Machine-learning estimates, not calculations

HfO2, Fe(i), q = +3, monoclinic
functional: ML-predicted HSE06
migration barrier: 3.37 eV

SiC, F on interstitial sites [+1], 3C
functional: estimated r2SCAN
migration barrier: 2.6 eV